ML-r2SCAN meta-GGA gives the CdZr–a-HfO₂ interface (remark: a learned potential made the glass; this method failed a lab check) an effective work function of 3.54 eV.
ML-r2SCAN meta-GGA predicts that the BeHf–a-HfSiO₄ interface (remark: a learned potential made the glass; this method failed a lab check) has an effective work function of 3.88 eV.
ML-r2SCAN meta-GGA predicts that the Ti₃Sb–a-SiO₂ interface (remark: a learned potential made the glass; this method failed a lab check) has an effective work function of 4.01 eV.
ML-r2SCAN meta-GGA predicts that crystalline Ca on amorphous Al2O3 (remark: a learned potential made the glass; this method failed a lab check) has an effective work function of 3.17 eV.
ML-r2SCAN meta-GGA gives the crystalline W₃Ta–a-ZrO₂ interface (remark: a learned potential made the glass; this method failed a lab check) an effective work function of 3.90 eV.
ML-r2SCAN meta-GGA predicts that the Si₃La–a-Al₂O₃ interface (remark: a learned potential made the glass; this method failed a lab check) has an effective work function of 3.54 eV.
ML-r2SCAN meta-GGA predicts that the SbSr–a-ZrO₂ interface (remark: a learned potential made the glass; this method failed a lab check) has an effective work function of 3.65 eV.
ML-r2SCAN meta-GGA predicts that the PtRe–a-HfSiO₄ interface (remark: a learned potential made the glass; this method failed a lab check) has an effective work function of 4.96 eV.
ML-r2SCAN meta-GGA gives the Ta₃Pb–a-ZrO₂ interface (remark: a learned potential made the glass; this method failed a lab check) an effective work function of 4.11 eV.
ML-r2SCAN meta-GGA gives MoTa on amorphous Al2O3 with 7 O/nm² between them (remark: a learned potential made the glass; this method failed a lab check) an effective work function of 4.59 eV.
ML-r2SCAN meta-GGA gives the crystalline AuLa–a-Al₂O₃ interface, interfacial oxygen 4.5 nm⁻² (remark: a learned potential made the glass; this method failed a lab check) an effective work function of 3.49 eV.
ML-r2SCAN meta-GGA gives the TaPb–a-Al₂O₃ interface (remark: a learned potential made the glass; this method failed a lab check) an effective work function of 4.32 eV.
ML-r2SCAN meta-GGA predicts that the crystalline IrNi–a-HfO₂ interface (remark: a learned potential made the glass; this method failed a lab check) has an effective work function of 4.89 eV.
ML-r2SCAN meta-GGA gives crystalline NbZrC2 on amorphous HfO2 (remark: a learned potential made the glass; this method failed a lab check) an effective work function of 4.05 eV.
ML-r2SCAN meta-GGA gives the crystalline Pd–a-HfO₂ interface, interfacial oxygen 7 nm⁻² (remark: a learned potential made the glass; this method failed a lab check) an effective work function of 6.35 eV.
ML-r2SCAN meta-GGA predicts that the Ag₃Hf–a-Al₂O₃ interface, interfacial oxygen 7 nm⁻² (remark: a learned potential made the glass; this method failed a lab check) has an effective work function of 4.85 eV.
ML-r2SCAN meta-GGA gives MgTa on amorphous Al2O3 with 2 O/nm² between them (remark: a learned potential made the glass; this method failed a lab check) an effective work function of 3.40 eV.
ML-r2SCAN meta-GGA gives the largely disordered IrMg–a-HfSiO₄ interface (remark: a learned potential made the glass; this method failed a lab check) an effective work function of 4.13 eV.
ML-r2SCAN meta-GGA predicts that the crystalline AgTi–a-Al₂O₃ interface, interfacial oxygen 7 nm⁻² (remark: a learned potential made the glass; this method failed a lab check) has an effective work function of 4.12 eV.
ML-r2SCAN meta-GGA predicts that the Al₃Ru–a-Al₂O₃ interface, interfacial oxygen 2 nm⁻² (remark: a learned potential made the glass; this method failed a lab check) has an effective work function of 3.75 eV.
ML-r2SCAN meta-GGA gives crystalline Pt3Ir on amorphous HfO2 (remark: a learned potential made the glass; this method failed a lab check) an effective work function of 5.31 eV.
ML-r2SCAN meta-GGA gives the crystalline V₃NbN₄–a-HfO₂ interface, interfacial oxygen 2 nm⁻² (remark: a learned potential made the glass; this method failed a lab check) an effective work function of 4.58 eV.
ML-r2SCAN meta-GGA predicts that the Ga–a-Al₂O₃ interface (remark: a learned potential made the glass; this method failed a lab check) has an effective work function of 3.97 eV.
ML-r2SCAN meta-GGA gives Ir3Ni on amorphous SiO2 (remark: a learned potential made the glass; this method failed a lab check) an effective work function of 4.79 eV.
ML-r2SCAN meta-GGA gives the crystalline NbOsC₂–a-HfO₂ interface (remark: a learned potential made the glass; this method failed a lab check) an effective work function of 4.35 eV.
ML-r2SCAN meta-GGA gives the crystalline Tc–a-ZrO₂ interface (remark: a learned potential made the glass; this method failed a lab check) an effective work function of 4.24 eV.
ML-r2SCAN meta-GGA predicts that the crystalline AgMo–a-ZrO₂ interface, interfacial oxygen 4.5 nm⁻² (remark: a learned potential made the glass; this method failed a lab check) has an effective work function of 4.40 eV.
ML-r2SCAN meta-GGA gives the SiZr–a-ZrO₂ interface (remark: a learned potential made the glass; this method failed a lab check) an effective work function of 3.77 eV.
ML-r2SCAN meta-GGA predicts that the Y₃Au–a-Al₂O₃ interface, interfacial oxygen 4.5 nm⁻² (remark: a learned potential made the glass; this method failed a lab check) has an effective work function of 3.28 eV.
ML-r2SCAN meta-GGA predicts that the Al₃Ti–a-Al₂O₃ interface (remark: a learned potential made the glass; this method failed a lab check) has an effective work function of 3.70 eV.
ML-r2SCAN meta-GGA gives the NiW–a-ZrO₂ interface (remark: a learned potential made the glass; this method failed a lab check) an effective work function of 4.20 eV.
ML-r2SCAN meta-GGA gives the crystalline AgIr–a-HfSiO₄ interface (remark: a learned potential made the glass; this method failed a lab check) an effective work function of 4.76 eV.